ML-r²SCAN gives non-crystalline silicon tantalum yttrium oxynitride (Ta/(Si+Ta+Y) = 0.46, Y/(Si+Ta+Y) = 0.06, N/(N+O) = 0.22) (remark: a learned potential made the glass) an estimated band gap including tail states of 2.75 eV.

ML-r²SCAN predicts that amorphous As96Al4 oxide (remark: a learned potential made the glass) has an estimated band gap including tail states of 3.23 eV.

ML-HSE06 predicts that non-crystalline Ge0.22As0.38Se0.09S0.31 (remark: a learned potential made the glass) has an estimated band gap (tail states excluded) of 2.07 eV.

ML-r2SCAN+D3 gives non-crystalline Ga0.11Ge0.38Si0.03Se0.17S0.31 (remark: a learned potential made the glass) an estimated band gap (tail states excluded) of 1.58 eV.

ML-HSE06 predicts that non-crystalline Si0.19Sb0.13Se0.68 (remark: a learned potential made the glass) has an estimated band gap (tail states excluded) of 2.44 eV.

ML-HSE06 predicts that non-crystalline Ge0.03As0.18Te0.79 (remark: a learned potential made the glass) has an estimated band gap (tail states excluded) of 1.21 eV.

ML-r2SCAN+D3 predicts that non-crystalline Ga0.18Te0.26Se0.56 (remark: a learned potential made the glass) has an estimated band gap (tail states excluded) of 1.09 eV.

ML-r²SCAN gives non-crystalline silicon strontium oxynitride (Sr/(Si+Sr) = 0.11, N/(N+O) = 0.4) (remark: a learned potential made the glass) an estimated band gap including tail states of 3.39 eV.

ML-HSE06 predicts that amorphous Ga13Ge5Se82 (remark: a learned potential made the glass) has an estimated band gap (tail states excluded) of 1.95 eV.

ML-HSE06 gives non-crystalline silicon yttrium aluminum oxynitride (Y/(Si+Y+Al) = 0.25, Al/(Si+Y+Al) = 0.03, N/(N+O) = 0.4) (remark: a learned potential made the glass) an estimated band gap including tail states of 4.46 eV.

ML-HSE06 gives non-crystalline La0.57Si0.43O1.715 (remark: a learned potential made the glass) an estimated band gap including tail states of 5.60 eV.

ML-HSE06 predicts that non-crystalline Si0.49La0.47Y0.04O1.745 (remark: a learned potential made the glass) has an estimated band gap including tail states of 5.71 eV.

ML-r²SCAN gives non-crystalline aluminum germanium magnesium oxynitride (Ge/(Al+Ge+Mg) = 0.33, Mg/(Al+Ge+Mg) = 0.25, N/(N+O) = 0.12) (remark: a learned potential made the glass) an estimated band gap including tail states of 3.11 eV.

ML-r²SCAN gives amorphous Sc46Si33Ta21 oxynitride with 23% N (remark: a learned potential made the glass) an estimated band gap including tail states of 3.05 eV.

ML-HSE06 gives amorphous Sb52Al36Y12 oxynitride with 11% N (remark: a learned potential made the glass) an estimated band gap including tail states of 3.43 eV.

ML-HSE06 predicts that non-crystalline tellurium yttrium magnesium oxynitride (Y/(Te+Y+Mg) = 0.27, Mg/(Te+Y+Mg) = 0.09, N/(N+O) = 0.33) (remark: a learned potential made the glass) has an estimated band gap including tail states of 2.89 eV.

ML-HSE06 gives non-crystalline Y0.5Ge0.29Al0.21O1.645 (remark: a learned potential made the glass) an estimated band gap including tail states of 5.02 eV.

ML-HSE06 predicts that non-crystalline silicon aluminum oxynitride (Al/(Si+Al) = 0.08, N/(N+O) = 0.35) (remark: a learned potential made the glass) has an estimated band gap including tail states of 4.74 eV.

ML-r²SCAN predicts that non-crystalline Sc0.45La0.3Si0.25O1.625 (remark: a learned potential made the glass) has an estimated band gap including tail states of 4.27 eV.

ML-HSE06 predicts that amorphous Si22Ga6Se72 (remark: a learned potential made the glass) has an estimated band gap (tail states excluded) of 2.57 eV.

ML-r2SCAN+D3 predicts that non-crystalline Ge0.43Si0.09As0.03Te0.05Se0.4 (remark: a learned potential made the glass) has an estimated band gap (tail states excluded) of 1.39 eV.

ML-r2SCAN+D3 gives non-crystalline Ga0.09Si0.03Te0.88 (remark: a learned potential made the glass) an estimated band gap (tail states excluded) of 0.89 eV.

ML-r²SCAN predicts that non-crystalline Si0.48Mg0.3Sc0.22O1.59 (remark: a learned potential made the glass) has an estimated band gap including tail states of 4.32 eV.

ML-HSE06 predicts that non-crystalline Ge0.57Al0.32Ta0.11O1.895 (remark: a learned potential made the glass) has an estimated band gap including tail states of 4.81 eV.

ML-HSE06 predicts that amorphous Sb14Ge12Se57S17 (remark: a learned potential made the glass) has an estimated band gap (tail states excluded) of 2.11 eV.

ML-r²SCAN predicts that amorphous S oxynitride with 28% N (remark: a learned potential made the glass) has an estimated band gap including tail states of 2.98 eV.

ML-HSE06 predicts that non-crystalline Sb–Te (30 at.% Sb and 70 at.% Te) (remark: a learned potential made the glass) has an estimated band gap (tail states excluded) of 1.11 eV.

ML-HSE06 gives amorphous Mg54La27Ga19 oxide (remark: a learned potential made the glass) an estimated band gap including tail states of 4.59 eV.

ML-r2SCAN+D3 predicts that non-crystalline Ga0.05Ge0.23Si0.16Te0.56 (remark: a learned potential made the glass) has an estimated band gap (tail states excluded) of 1.12 eV.

ML-r²SCAN predicts that non-crystalline Ta0.47Sc0.27Si0.26O2.1 (remark: a learned potential made the glass) has an estimated band gap including tail states of 3.86 eV.

ML-HSE06 predicts that non-crystalline germanium titanium oxynitride (Ti/(Ge+Ti) = 0.05, N/(N+O) = 0.12) (remark: a learned potential made the glass) has an estimated band gap including tail states of 3.85 eV.

ML-r2SCAN+D3 predicts that non-crystalline Ge0.17As0.12Sb0.1Te0.4S0.21 (remark: a learned potential made the glass) has an estimated band gap (tail states excluded) of 1.22 eV.